# A fitted model's guesses for materials that may not exist (not simulated directly)

Formula; Symmetry; Case; Method; Remark; Result
Sr3MnO4; Pca2_1; (010)-oriented surface; ML-DFT (r2SCAN); -; ionisation energy 2.3 eV
Ba2Ca(BO3)2; C2/m; Pt_Ba defect, in the growth limit that most favours this defect; ML-r2SCAN with HSE06 band edges; further charges may be stable; defect formation enthalpy with the Fermi energy at midgap 2.2 eV
YScPtCu; Amm2; (100)-oriented surface; ML-DFT (r2SCAN); -; vacuum work function 3.2 eV
NiB–CdTe(001) interface; -; -; ML-DFT (r2SCAN); -; specific interfacial energy 1.0 J/m^2